| formula | symmetry | system | method | remark | result |
|---|---|---|---|---|---|
| Ac3Al2Fe2Ni19O29 | Cm | - | ML-r2SCAN+U+rVV10 | - | shear modulus 82 GPa |
| Cs2CeF6 | P-3m1 | - | ML-r²SCAN | - | valence-band hole effective mass 13.5 m_e |
| MgCrO₄ (magnesium chromate) | C2/m | - | ML-r2SCAN and r2SCAN+rVV10 | - | low-frequency dielectric constant 7.5 |
| CaNdErB₄O₁₀ | P2₁/c | - | ML-r2SCAN and HSE06 | - | electronic contribution to the dielectric constant 3.11 |
| 47ZrO₂·30HfO₂·23TiO₂ glass | - | - | ML-r2SCAN+rVV10 | a learned potential made the glass | material density 6.40 g/cm³ |
| a-Mg₀.₇Hf₀.₃O₁.₃ deposited on Ge | - | - | ML-r2SCAN with hybrid band edges | a learned potential made the glass; this method failed a lab check | conduction-edge offset (Mg₀.₇Hf₀.₃O₁.₃ minus Ge) 2.65 eV |
| GaSb (gallium antimonide) | P6₃mc | substitutional Te on the Sb site (Te_Sb), in the growth that favours it most | ML-r2SCAN+rVV10 with HSE06 band edges | further charges may be stable | defect formation energy with EF halfway between the VBM and CBM 0.62 eV |
| 77Al₂O₃·23SiO₂ glass | - | - | ML-r2SCAN with HSE06's shift | a learned potential made the glass; this method failed a lab check | predicted Eg (Tauc) 5.72 eV |
| Hf₃GeO₈ | P4̄3m | - | ML-r²SCAN | - | average linear thermal expansivity at room temperature 6.1 10⁻⁶/K |
| Al with Rh in solid solution (450 K) | - | - | ML-r²SCAN | - | free energy of solute segregation to grain boundaries -0.52 eV |
| amorphous Y41Ta41Si18 oxide | - | - | an ML model of a learned potential | - | mass density ρm 5.81 g/cm³ |
| interface of β-(AlₓGa₁₋ₓ)₂O₃ (x = 0.375) with β-Al₀.₇₅In₀.₅Ga₀.₇₅O₃, coherently strained to (001)-oriented β-In₀.₂₅Ga₁.₇₅O₃ | - | - | an ML model of a dielectric-dependent hybrid + spin-orbit coupling | this method failed a lab check | valence band offset of β-Al₀.₇₅Ga₁.₂₅O₃ with respect to β-Al₀.₇₅In₀.₅Ga₀.₇₅O₃ -0.07 eV |
| AgInSiTe₄ | I4̄ | neutral missing In atom (v_In), In-rich | ML-r2SCAN+rVV10 | - | formation energy 2.78 eV |
| C6H8N2Ir | R3m | - | ML-r2SCAN+rVV10 | - | formation energy per atom -0.01 eV/atom |
| β-Ga₂O₃(100) covered by ScGa₃ | - | - | ML-r2SCAN with HSE06 band edges | this method failed a lab check | Schottky barrier to the conduction band 0.05 eV |
| Li₂AlZn₂InSe₃S₃ | P1̄ | - | ML-HSE06 | - | electronic contribution to the dielectric constant 4.87 |